| Formula | Space group | System | Method | Remark | Result |
|---|---|---|---|---|---|
| C$_{16}$H$_{16}$BrNO (101) | P2$_1$ | from the bulk band edges | ML-r²SCAN+rVV10 | - | E$_{vac}$ − E$_{VBM}$ 5.61 eV |
| PbSc$_3$O$_6$ | P-1 | - | ML-PBEsol+U | - | ε(0) 22.7 |
| Nb(110)/Ti-terminated orthorhombic perovskite-type CaTiO$_3$(010) interface | - | - | ML-r²SCAN+rVV10 with HSE06 band edges | - | n-type barrier height 0.25 eV |
| amorphous Hf$_{0.39}$Zr$_{0.35}$La$_{0.17}$Nb$_{0.09}$O$_{0.98}$N$_{0.653}$ | - | - | ML-r²SCAN+rVV10 | a learned potential made the glass | material density 7.29 g cm⁻³ |
| I4/mmm In(001) on P63/mmc MoS2(0001) | - | - | ML-r²SCAN+rVV10 | this method failed a lab check | W$_{sep}$ 0.41 J m⁻² |
| CdZnV$_6$O$_{16}$ | Cm | - | ML-r²SCAN+U | without LO-TO splitting | highest optical phonon frequency at Γ 1009 cm-1 |
| PrAgHPd3Pb | P4mm | (100) surface | ML-r²SCAN | - | electron work function 3.97 eV |
| Mn$_2$PbF$_8$ | C2 | - | ML-r²SCAN | - | hole effective mass m$_h$* 3.8 m_0 |
| Hg$_2$Ca$_2$C | R-3m | - | ML-r²SCAN+rVV10 | - | bulk modulus B$_0$ 39.1 GPa |
| Sn(100) (I4$_1$/amd) on top of LiAlSi(110) (F-43m) | - | - | ML-r²SCAN+rVV10 with HSE06 band edges | this method failed a lab check | n-type barrier height 0.20 eV |
| Zn0.4375Cd0.5625Se/In0.8125Ga0.1875As0.5P0.5 on Ge(001) | - | - | ML-HSE06 + SOC | this method failed a lab check | VBM of Zn$_{0.4375}$Cd$_{0.5625}$Se relative to In$_{0.8125}$Ga$_{0.1875}$As$_{0.5}$P$_{0.5}$ -0.67 eV |
| MoW$_2$Te$_6$ | Cmcm | - | ML-r²SCAN+rVV10 | - | modulus of elasticity in shear 28.0 GPa |